Machine-learning estimates, not calculations

Task: estimate the ML-r2SCAN+rVV10 result for I-42d CuInTe2(110) covered by Pnnm FeAs2(010).
Answer: work of separation W_sep 0.61 J/m²

Task: estimate the ML-r2SCAN+rVV10 result for F-43m BN(110) covered by P213 RuSi(100).
Answer: work of separation W_sep 1.36 J/m²

Task: estimate the ML-r2SCAN+rVV10 result for P42/mnm IrO2(110) covered by Pm-3n Mo3Si(100).
Answer: work of separation W_sep 3.65 J/m²

Q: What does ML-r2SCAN+rVV10 give for P42/nmc ZrO2(001) on Pmc21 ScAlN2(010) [wurtzite (10-10)]?
A: The work of separation W_sep is 2.09 J/m².

Task: estimate the ML-r2SCAN+rVV10 result for P63/mmc Mg(0001) covered by Pm-3m LaPb3(111).
Answer: work of separation W_sep 1.21 J/m²

Q: What does ML-r2SCAN+rVV10 give for C2/m NbSb2(001) on F-43m BN(100) (remark: this method failed a lab check: work of separation)?
A: The work of separation W_sep is 2.84 J/m².

Q: What does ML-r2SCAN+rVV10 give for Al(001)/CeO2(110) (fluorite structure) (remark: this method failed a lab check: a work of adhesion's change between two substrates)?
A: The work of separation W_sep is 1.69 J/m².

Task: estimate the ML-r2SCAN+rVV10 result for P21/c ZrO2(110) covered by I4/mmm In(001) (remark: this method failed a lab check: work of separation).
Answer: work of separation W_sep 0.74 J/m²

Q: What does ML-r2SCAN+rVV10 give for Sn(100) on Sr-ended SrMoO3(001) (cubic perovskite structure) (remark: this method has passed no lab check, and failed one on pairs that react)?
A: The work of separation W_sep is 0.99 J/m².

Q: What does ML-r2SCAN+rVV10 give for P6/mmm HfB2(10-11) covered by P63/mmc Tb(0001)?
A: The work of separation W_sep is 3.52 J/m².

Task: estimate the ML-r2SCAN+rVV10 result for P63/mmc NiAs(10-10) covered by P21/m ZrTe3(001).
Answer: work of separation W_sep 0.43 J/m²

Q: What does ML-r2SCAN+rVV10 give for Ibam Ba2ZnAs2(010) covered by Pm-3m ScPt(110) (remark: this method failed a lab check: work of separation)?
A: The work of separation W_sep is 0.94 J/m².

Task: estimate the ML-r2SCAN+rVV10 result for P6/mmm ThNi2(0001) covered by I4/mmm TiH2(101).
Answer: work of separation W_sep 2.95 J/m²

Q: What does ML-r2SCAN+rVV10 give for Fm-3m Ca(111) covered by Fm-3m TiN(100)?
A: The work of separation W_sep is 1.06 J/m².

Task: estimate the ML-r2SCAN+rVV10 result for Sn(100)/LaPO4(010) (monazite structure) (remark: this method failed a lab check: a work of adhesion's change between two substrates).
Answer: work of separation W_sep 0.37 J/m²

Q: What does ML-r2SCAN+rVV10 give for Pnma LaScO3(001) covered by Pnma Na2S5(110)?
A: The work of separation W_sep is 0.68 J/m².

Task: estimate the ML-r2SCAN+rVV10 result for Fm-3m Fe3Al(100) covered by Fm-3m LaSb(100).
Answer: work of separation W_sep 2.05 J/m²

Task: estimate the ML-r2SCAN+rVV10 result for R-3c Ga2O3(10-11) covered by P-3m1 HfTe2(0001) (remark: this method failed a lab check: work of separation).
Answer: work of separation W_sep 0.4 J/m²

Task: estimate the ML-r2SCAN+rVV10 result for Fm-3m GeTe(111) covered by P63/mmc Os(0001) (remark: this method failed a lab check: work of separation).
Answer: work of separation W_sep 1.92 J/m²

Task: estimate the ML-r2SCAN+rVV10 result for P-3m1 CaCd2As2(10-11) covered by Pnma ZrPtGe(001) (remark: this method failed a lab check: work of separation).
Answer: work of separation W_sep 1.45 J/m²

Task: estimate the ML-r2SCAN+rVV10 result for F-43m AlP(110) covered by Fm-3m KH(100).
Answer: work of separation W_sep 0.53 J/m²

Q: What does ML-r2SCAN+rVV10 give for P21/m HfTe3(001) covered by Pm-3m ScAl3(111)?
A: The work of separation W_sep is 0.94 J/m².

Task: estimate the ML-r2SCAN+rVV10 result for Pnma Ca3SiO(001) covered by Cmcm TaB(010) (remark: this method failed a lab check: work of separation).
Answer: work of separation W_sep 1.6 J/m²

Task: estimate the ML-r2SCAN+rVV10 result for P-31c Ti3O(10-10) covered by R-3 Mo3Te4(10-11).
Answer: work of separation W_sep 2.24 J/m²

Q: What does ML-r2SCAN+rVV10 give for Pnma PbCl2(100) covered by I41/amd HfSiO4(110)?
A: The work of separation W_sep is 0.59 J/m².

Q: What does ML-r2SCAN+rVV10 give for Pnna SnWO4(010) covered by I41/amd SrCu2O2(100)?
A: The work of separation W_sep is 0.96 J/m².

Task: estimate the ML-r2SCAN+rVV10 result for Pm-3m ZrIr3(111) covered by Fm-3m La(100).
Answer: work of separation W_sep 3.63 J/m²

Q: What does ML-r2SCAN+rVV10 give for P6/mmm SrPd5(11-21) on P63/mmc AlTi4N3(0001)?
A: The work of separation W_sep is 4.39 J/m².

Q: What does ML-r2SCAN+rVV10 give for CuAu(101) on Ta3N5(011) (pseudobrookite structure) (remark: this method failed its lab check)?
A: The work of separation W_sep is 1.3 J/m².

Q: What does ML-r2SCAN+rVV10 give for Pnnm OsP2(010) covered by P21 HfZrO4(001) [ferroelectric hafnia (100)]?
A: The work of separation W_sep is 1.29 J/m².

Task: estimate the ML-r2SCAN+rVV10 result for C2/m CuAl(001) on Cmcm NiB(110).
Answer: work of separation W_sep 3.31 J/m²

Q: What does ML-r2SCAN+rVV10 give for Pnma Ca2Si(001) on R-3 BaSnF6(01-12)?
A: The work of separation W_sep is 1.31 J/m².